Surrogate-model predictions

beta-silicon carbide, Al substituting for Si adjacent to Mg substituting for Si (AlSi–MgSi); ML-estimated DFT-HSE06 (remark: shallow levels aren't counted); double acceptor level (1-/2-) above Ev: 0.99 eV
monoclinic HfO2 [P21/c], Ag on Hf's site next to Mg on Hf's site; ML-DFT-HSE06; E_bind (isolated defects minus complex) for (Ag_Hf–Mg_Hf)¹⁺ from Ag_Hf⁰ + Mg_Hf¹⁺: 0.86 eV